| Formula | Method | Unrelaxed work of separation W_sep [J/m^2] |
|---|---|---|
| 1L-GeS/Pt3Sn(111) interface | ML-r²SCAN+rVV10 | 1.75 |